Approximate values from a learned model:

Ba₂SnAsP (P2₁/m, monoclinic) | ML-r2SCAN+rVV10 and r2SCAN | polaron effective mass mp* (holes): 0.78 m_0
LiAlP₂S₆ (C2, monoclinic) | ML-r2SCAN+rVV10 and r2SCAN | polaron effective mass mp* (holes): 1.57 m_0
dicesium carbonate (C2/m, monoclinic) | ML-r2SCAN+rVV10 and r2SCAN | polaron effective mass mp* (holes): 18.0 m_0
ZnBe₃Se₃S (Pmn2₁, orthorhombic) | ML-r2SCAN+rVV10 and r2SCAN | polaron effective mass mp* (holes): 0.70 m_0